Re: ML-estimated melting point of Pnma Cu2S5
It's 607 K.
Re: ML-estimated melting point of GdAu0.9O0.1
It's 1835 K.
Re: ML-estimated melting point of VInRh
It's 1494 K.